Calculated results with some random noise added

According to approximate HSE06, the F_i defect with the H_i defect as its nearest neighbour in α-quartz SiO2 (remark: F_i can rearrange into a lower defect) has a charge-neutral pair binding energy of 6.19 eV.

At the approximate r2SCAN level, interstitial tin diffusion in YOF [R-3m] (rhombohedral, charge +4) (remark: The r2SCAN search in the smaller supercell gave a path whose top lies 0.7 eV above this path's highest saddle in that same cell; In r2SCAN a form with the displaced host atom further from the guest, or the host further rearranged, lies up to 0.1 eV below the lowest compact form; In r2SCAN the search met a form with two or more host atoms on other elements' sites, 3.7 eV under the path's top; The r2SCAN search in 96 sites also met a path whose top is at only about 2.3 eV; The lowest form's or the saddle's largest moves, in the smaller cell and then in HSE06, add up to over 0.8 Å, so HSE06's value is less sure) shows a hopping barrier for long-range diffusion (within the (0 0 1) plane) of 3.14 eV.

According to approximate r2SCAN, interstitial C atoms carrying total charge -2 in ZrO2 [P21/c] (monoclinic) has a long-range migration barrier (within the (1 0 0) plane) of 1.94 eV.

At the approximate r2SCAN level, vacancy-mediated S_O (V_O partner) with charge +2 in HfO2 (monoclinic) shows a diffusion barrier (within the (1 0 0) plane) of 2.65 eV.

At the approximate HSE06 level, B on Si's site next to B on Si's site in 4H-SiC shows an equilibrium binding energy at the valence band's top of 1.04 eV.

At the approximate r2SCAN level, S interstitial carrying total charge 0 in zinc-blende GaAs shows a migration barrier (in all three dimensions) of 0.31 eV.

According to approximate HSE06, the nearest-neighbour configuration of an interstitial H atom and the W_Mo substitutional defect in 2H-MoS2 [P63/mmc] has a ε(+1/0) − E_V of 0.98 eV.

At the approximate HSE06 level, the Sc_Al-N_i pair in wurtzite AlN shows a neutral-state association energy of 0.51 eV.

At the approximate HSE06 level, the Au_Si-Na_i pair in silicon shows a pair binding energy (Au_Si(-1) + Na_i(+1) → Au_Si–Na_i(0)) of 0.89 eV.

According to approximate HSE06, Al at a site normally held by Sn directly beside the In-on-Sn substitution in rutile SnO2 [P42/mnm] (remark: the host may rearrange around Al_Sn–In_Sn(+1)) has a depth of the +1/0 level below the CBM of 2.27 eV.

At the approximate HSE06 level, the nearest-neighbour pair of the B-on-Si substitution and F on the O sublattice in hafnon, HfSiO4 shows a binding energy in the neutral charge state of 6.35 eV.

At the approximate HSE06 level, a nearest-neighbor pair of a C_B substitution and Be replacing a B atom in hexagonal BN shows a transition level above valence band (0/-1) of 3.94 eV.